| Compound | Space group | Method | E(lowest non-FM order) − E(FM) [meV per magnetic atom] |
|---|---|---|---|
| Li27MnO32 | Fd-3m | ML-r2SCAN+U+rVV10 | 1 |
| RuSr3O6 | P2_1/c | ML-r2SCAN+rVV10 | -1 |
| CoHf2As | P2_1/m | ML-DFT-r2SCAN | -9 |
| Cu7MnY16O48 | P1 | ML-DFT-r2SCAN | 1 |
| VNi8Zn7O16 | R-3m | ML-r2SCAN+U | -17 |
| Ru9Mn5Ti8Sc6 | Immm | ML-DFT-r2SCAN | -45 |
| TeMo2O6 | P4_2/mnm | ML-DFT-r2SCAN | -13 |
| FeNb2CaCs2O6 | R-3m | ML-r2SCAN+U | -9 |